Surrogate-model predictions

At the ML-predicted HSE06 level, interstitial F beside Ag in place of one Hf atom in baddeleyite-type HfO2 (remark: shallow levels aren't counted) shows a -1/-2 transition level relative to the CBM (downward) of 4.32 eV.